# Approximate values from a learned model (not calculations)

[ML-DFT (r2SCAN)] amorphous N70Si16Hf14 oxynitride with 46% N (remark: a learned potential made the glass): dielectric constant κ (static) = 8.2
[ML-DFT (r2SCAN)] (SiO₂)₀.₅₃(TiO₂)₀.₃(GeO₂)₀.₁₇ glass (remark: a learned potential made the glass): dielectric constant κ (static) = 6.60
[ML-DFT (r2SCAN)] (ZnO)₀.₅₄₉(WO₃)₀.₃₀₉(In₂O₃)₀.₁₄₃ glass (remark: a learned potential made the glass): dielectric constant κ (static) = 14.3
[ML-DFT (r2SCAN)] B₀.₅₇Si₀.₄₃O₁.₄₇N₀.₁₆₃ glass (remark: a learned potential made the glass): dielectric constant κ (static) = 3.79
[ML-DFT (r2SCAN)] (P₂O₅)₀.₃₃₈(SiO₂)₀.₅₂₉(Y₂O₃)₀.₁₃₂ glass (remark: a learned potential made the glass): dielectric constant κ (static) = 5.75
[ML-DFT (r2SCAN)] (TiO₂)₀.₇₂(SiO₂)₀.₂₂₂(La₂O₃)₀.₀₅₈ glass (remark: a learned potential made the glass): dielectric constant κ (static) = 20.6
[ML-DFT (r2SCAN)] (TiO₂)₀.₄₅(SiO₂)₀.₃₆₇(Ta₂O₅)₀.₁₈₃ glass (remark: a learned potential made the glass): dielectric constant κ (static) = 13.3
[ML-DFT (r2SCAN)] Ge₁₆Si₃₆Sb₈Te₄₀ glass (at.%) (remark: a learned potential made the glass): dielectric constant κ (static) = 17.1
[ML-DFT (r2SCAN)] La₀.₄₇Y₀.₃₃Al₀.₂O₁.₀₉₁N₀.₂₇₃ glass (remark: a learned potential made the glass): dielectric constant κ (static) = 22.0
[ML-DFT (r2SCAN)] Mo₂₈Cu₁₂Si₅₂H₈ glass (at.%, 2.580 g/cm3) (remark: a learned potential made the glass): dielectric constant κ (static) = 18.3
[ML-DFT (r2SCAN)] Ga₃Si₈Te₅₇Se₃₂ glass (at.%) (remark: a learned potential made the glass): dielectric constant κ (static) = 22.2
[ML-DFT (r2SCAN)] (SiO₂)₀.₆₇(SrO)₀.₂₈(MgO)₀.₀₅ glass (remark: a learned potential made the glass): dielectric constant κ (static) = 7.04
[ML-DFT (r2SCAN)] (HfO₂)₀.₅₆₇(ZrO₂)₀.₃₆₄(Al₂O₃)₀.₀₇ glass (remark: a learned potential made the glass): dielectric constant κ (static) = 19.6
[ML-DFT (r2SCAN)] Hf₀.₅₈Sc₀.₂₃Si₀.₁₄Al₀.₀₅O₀.₇₈N₀.₇₂ glass (remark: a learned potential made the glass): dielectric constant κ (static) = 20.9
[ML-DFT (r2SCAN)] amorphous W56La44 oxide (remark: a learned potential made the glass): dielectric constant κ (static) = 14.6
[ML-DFT (r2SCAN)] H₄₂C₄₁B₉Si₈ glass (2.359 g/cm3) (remark: a learned potential made the glass): dielectric constant κ (static) = 7.34